Machine-learning estimates, not calculations

{"formula": "β-W(100) on Cs₂ZrCl₆(100)", "xc": "ML-r²SCAN+rVV10", "remark": "this method failed a lab check: work of separation", "work of separation (WoS) [J m-2]": 0.44}
{"formula": "Fe₂B(001) on Ta₄N₅(001)", "xc": "ML-r²SCAN+rVV10", "work of separation (WoS) [J m-2]": 2.73}
{"formula": "SrSn(001) on RbLuO₂(0001)", "xc": "ML-r²SCAN+rVV10", "remark": "this method failed a lab check: work of separation", "work of separation (WoS) [J m-2]": 0.31}
{"formula": "CaS(100) on CaF₂(111)", "xc": "ML-r²SCAN+rVV10", "work of separation (WoS) [J m-2]": 0.42}
{"formula": "I41/amd Sn(100) on P6/mmm SrPd5(11-21)", "xc": "ML-r²SCAN+rVV10", "work of separation (WoS) [J m-2]": 2.72}
{"formula": "HgPo(110) on rhombohedral LaAlO₃(101̄4)", "xc": "ML-r²SCAN+rVV10", "remark": "this method failed a lab check: work of separation", "work of separation (WoS) [J m-2]": 0.67}
{"formula": "Pnma Ru2Si(001) on Cmm2 V2MoO8(010)", "xc": "ML-r²SCAN+rVV10", "remark": "this method failed a lab check: work of separation", "work of separation (WoS) [J m-2]": 2.34}
{"formula": "Si(100) on BaAgP(101̄0)", "xc": "ML-r²SCAN+rVV10", "work of separation (WoS) [J m-2]": 1.41}
{"formula": "TlInSe₂(100) on BaS₃(101)", "xc": "ML-r²SCAN+rVV10", "work of separation (WoS) [J m-2]": 0.52}
{"formula": "Im-3m Nb(110) on Pm-3m LiTl(110)", "xc": "ML-r²SCAN+rVV10", "work of separation (WoS) [J m-2]": 2.11}
{"formula": "TiC(100) on NaHF₂(112̄0)", "xc": "ML-r²SCAN+rVV10", "remark": "this method failed a lab check: work of separation", "work of separation (WoS) [J m-2]": 0.68}
{"formula": "R-3m Bi(0001) on C2/c YNbO4(010)", "xc": "ML-r²SCAN+rVV10", "remark": "this method failed a lab check: work of separation", "work of separation (WoS) [J m-2]": 0.33}